crystalline Zn electrode on a-HfO₂, with 4.5 interfacial O atoms per nm² by ML-r2SCAN (remark: a learned potential made the glass) → work per unit area to separate the interface without relaxation 2.79 J/m²
Ac₃La₃BrClO₈ in Cmcm, No. 63 by ML-r2SCAN → bulk modulus 65 GPa
CaYAgHgO₄ in P2/m, No. 10 by ML-HSE06 → predicted band gap 3.47 eV
NaBiS2 in Cmme by ML-DD-RSH-CAM with spin-orbit coupling → predicted band gap 1.24 eV
a-C₃₉Si₂₇H₂₄N₁₀ (2.450 g/cm3) by ML-r2SCAN (remark: a learned potential made the glass) → dielectric constant κ (static) 9.0
Gd₃Si₅/ZnO(0001̄) contact by ML-r²SCAN with HSE06 band edges (remark: this method failed a lab check; 4f levels left out) → n-type Schottky barrier height -0.20 eV
Sr₂NbIrO₆ in I4/m, No. 87 by ML-r²SCAN+U → m_e* 0.53 m0
Lu₅Si₃/Si(100) contact, with Se segregated at the interface by ML-r²SCAN with HSE06 band edges (remark: this method failed a lab check) → n-type Schottky barrier height 0.17 eV